Formula & Symmetry & Theory & Bulk modulus [GPa] \\
\hline
GeNa$_{4}$P$_{4}$Sn$_{3}$ & P3m1 & ML-r2SCAN+rVV10 & 37.8 \\
Al$_{2}$O$_{6}$SrTh & P4/nbm & ML-r2SCAN+rVV10 & 205 \\
Ca$_{3}$O$_{32}$ScV$_{12}$ & C2/m & ML-r2SCAN+U & 71 \\
Ca2UMoO6 & R3 & ML-r2SCAN+U & 143 \\
As$_{7}$Fr$_{4}$O$_{11}$PtY$_{14}$ & P$\bar{6}$m2 & ML-r2SCAN+rVV10 & 59 \\
B$_{2}$HfO$_{6}$Sr & P2$_{1}$ & ML-r2SCAN+rVV10 & 109 \\
Mo12Co12C5 & F-43m & ML-DFT-PBEsol & 305 \\
As$_{2}$La$_{3}$Sb & P$\bar{3}$m1 & ML-r2SCAN+rVV10 & 66 \\